| formula | space group | functional | α_direct at λ = 589 nm [per μm] |
|---|---|---|---|
| DySb3S6 | P21/m | ML-r2SCAN+rVV10 shifted to the HSE06 gap | 2 |
| Mg2NbN3 | Ccc2 | ML-r2SCAN shifted to the HSE06 gap | 0 |
| NaAcF4 | P4/mmm | ML-r2SCAN shifted to the HSE06 gap | 0 |
| La6SrSn2S14 | P3 | ML-r2SCAN shifted to the HSE06 gap | 0 |
| CrRuS3 | Pnma | ML-r2SCAN shifted to the HSE06 gap | 33 |
| Li8GeTe6 | P63cm | ML-r2SCAN shifted to the HSE06 gap | 3 |
| C2H8Mn2N2Se2 | Pbca | ML-r2SCAN+rVV10 shifted to the HSE06 gap | 0 |
| Sr8P3NCl4 | R-3m | ML-r2SCAN+rVV10 shifted to the HSE06 gap | 0 |